Surrogate-model predictions

| compound | space group | case | method | remark | result |
|---|---|---|---|---|---|
| rutile (TiO2) | - | complex of the carbon interstitial and the hydrogen interstitial | surrogate HSE06 | - | binding energy (positive if they attract) (Fermi level at mid-gap) 0.2 eV |
| Ge | Fd-3m | tungsten diffusing interstitially, diamond-cubic, doubly positive | ML-estimated r2SCAN | - | migration barrier 1.12 eV |
| β-Si3N4 | P63/m | P on Si's site next to Zr on Si's site | ML-HSE06 | shallow levels aren't counted | transition level below conduction band (+1/-1) 2.13 eV |
| wurtzite GaN | P6_3mc | complex of substitutional phosphorus on the nitrogen site and substitutional yttrium on the gallium site | ML-predicted HSE06 | shallow levels aren't counted | transition level above valence band (+1/0) 0.42 eV |
| cassiterite (SnO2) | - | complex of a tin antisite on the oxygen site and the nickel interstitial | ML-HSE06 | shallow levels aren't counted | transition level above valence band (+2/+1) 2.12 eV |
| c-Si | - | complex of arsenic at a substitutional site and the copper interstitial | ML-predicted HSE06 | - | binding energy (positive if they attract) (As_Si(+1) + Cu_i(0) → As_Si–Cu_i(+1)) 0.04 eV |
| cubic Sc2O3 | Ia-3 | Ta on Sc's site next to interstitial Fe | ML-predicted HSE06 | shallow levels aren't counted | transition level above valence band (0/-1) 5.36 eV |
| InGaZnO4 | P2/m | Li on Zn's site next to Ta on Ga's site, an ordered alloy | ML-estimated HSE06 | - | binding energy (positive if they attract) (between neutral defects) 3.26 eV |
| BN | F-43m | complex of substitutional lanthanum on the boron site and a boron vacancy | estimated HSE06 | shallow levels aren't counted | transition level above valence band (-1/-2) 3.41 eV |
| C-type Y2O3 | - | complex of substitutional carbon on the oxygen site and substitutional silicon on the yttrium site | estimated HSE06 | shallow levels aren't counted | transition level above valence band (+1/0) 3.45 eV |
| alpha-Al2O3 | R-3c | Al on O's site next to interstitial Al | ML-predicted HSE06 | - | binding energy (positive if they attract) (Al_O(-1) + Al_i(0) → Al_O–Al_i(-1)) 2.97 eV |
| cubic GaAs | - | complex of substitutional scandium on the gallium site and substitutional silicon on the arsenic site | ML-predicted HSE06 | - | binding energy (positive if they attract) (Sc_Ga(0) + Si_As(-1) → Sc_Ga–Si_As(-1)) -0.11 eV |
| beta-Ga2O3 | C2/m | complex of substitutional barium on the gallium site and substitutional titanium on the gallium site | estimated HSE06 | - | binding energy (positive if they attract) (Fermi level at the conduction band's bottom) 0.06 eV |
| La2O3 | P-3m1 | silver diffusing interstitially, hexagonal, net charge 0 | surrogate r2SCAN | - | migration barrier 0.76 eV |
| 4H-SiC | - | complex of substitutional gold on the silicon site and substitutional nitrogen on the carbon site | ML-HSE06 | - | binding energy (positive if they attract) (Au_Si(-1) + N_C(+1) → Au_Si–N_C(0)) 1.45 eV |
| m-ZrO2 | - | complex of substitutional indium on the zirconium site and substitutional sulfur on the oxygen site | surrogate HSE06 | shallow levels aren't counted | transition level above valence band (+1/-1) 2.13 eV |